Predictions of a model fitted to DFT for possibly hypothetical materials:

ScPtBiO6 (space group No. 102) / ML-DFT (r2SCAN) / widest phonon gap 79 cm-1
Cs2Ag2ZrS4 (space group C222) / ML-r2SCAN+rVV10 / gap slope with pressure 1 meV/GPa
YNbO4 (yttrium niobate) (space group No. 15), substitutional W on the Nb site (W(Nb)), at the chemical potential limit most favorable to the defect / ML-r2SCAN with HSE06 band edges (remark: further charges may be stable) / formation energy with Fermi level at valence band top (charge 0) 0.1 eV
Au3RhPt2Bi3 (space group No. 148) / ML-hybrid DFT (HSE06) / predicted band gap with spin-orbit coupling 0.0 eV
MnMgTeO6 (space group No. 149), 300 K / ML-r2SCAN+U / lattice thermal diffusivity 5 mm²/s
C5H10N10O2 (space group No. 2) / ML-r2SCAN+rVV10 / Debye temperature 365 K
Tl2GeTe5 (space group No. 140) / ML-r2SCAN+rVV10 / reflectance (650 nm) 43 %
AgMoSbO6 (space group P-31c) / ML-r2SCAN + spin-orbit coupling / valence spin splitting coefficient α 0.000 eV Å
AgW3Ca4Si4 (space group No. 115) / ML-DFT (r2SCAN) / density 6.0 g/cm³
V2H3Pt2S (space group No. 164) / ML-DFT (r2SCAN) / states at Fermi level 0.42 per eV per atom
Al0.6875Ga0.3125As0.4375P0.1875Sb0.375/InxGa1−xP (x = 0.125) heterostructure (substrate: InP(001)) / ML-HSE06 + spin-orbit coupling / predicted second layer's gap 0.9 eV
W4Bi3RaO14 (space group No. 5) / ML-DFT (r2SCAN) / resistivity times mean free path along best axis 31 ×10⁻¹⁶ Ω m²
ordered InGaTe2Se0.5S0.5 (space group No. 109) / ML-r2SCAN and r2SCAN+rVV10 / birefringence 0.08
YPd6Bi4 (space group P-6m2) / ML-DFT (r2SCAN) / lowest plasma frequency 3.3 eV
Ag7In7ZnLi (space group No. 143) / ML-DFT (r2SCAN) / states at the Fermi level 0.30 per eV per atom
GaFeCsF6 (space group No. 4) / ML-r2SCAN+U shifted to the HSE06 gap / efficiency of an ideal solar cell 0.5 μm thick by direct absorption 0 %
SnK2SeO6 (space group No. 146) / ML-r2SCAN shifted to the HSE06 gap / onset of direct absorption at 10 per μm 5.2 eV
ordered Ti2In3.5Ga2.5Sn (space group No. 38) / ML-DFT (r2SCAN) / mean interband ε2 from 800 to 2500 nm 49
SrRuIn (space group Pnma) / ML-DFT (r2SCAN) / reflectance (450 nm) 54 %
CaRuS2 (space group P-4m2) / ML-r2SCAN+rVV10 / Poisson ratio 0.36
Hf3Ge (space group I4/mmm) / ML-DFT (r2SCAN) / interband ε2 (2 eV) 20
Li8Ag4AuAs3 (space group P-43m) / ML-r2SCAN+rVV10 / volume 15 Å³ per atom
Ga3La5Ba (space group No. 1) / ML-DFT (r2SCAN) / daylight through a 10 nm film 20 %
ZnBa3Ge3 (space group No. 12) / ML-DFT (r2SCAN) / mean phonon frequency 104 cm-1
NpLi2Rb3Cl9 (space group No. 164) / ML-r2SCAN+rVV10 / distance to the next valence band of its spin 0.03 eV
Ga2EuCl8 (space group No. 13) / ML-r2SCAN+rVV10 and HSE06 / total infrared intensity 1483 km/mol
ZrSc2MgO6 (space group No. 146) / ML-DFT (r2SCAN) / formation energy with spin-orbit coupling -3.6 eV/atom
ordered Hg0.5Cd0.5Te0.5Se0.5 (space group No. 160) / ML-DFT (r2SCAN) / interband ε2 (1 eV) 2.4
Al3Sc8Ge5Te14 (space group No. 10) / ML-r2SCAN+rVV10 / elastic constant (C33) 73 GPa
PdCoBi2O6 (space group No. 14) / ML-r2SCAN+U / electron mass (along c) 1.4 m_e
SnAgYS3 (space group No. 62) / ML-DFT (r2SCAN) / hydrostatic bulk modulus 40 GPa
TcSr2F8 (space group No. 12) / ML-r2SCAN shifted to the HSE06 gap / birefringence at 589 nm 0.05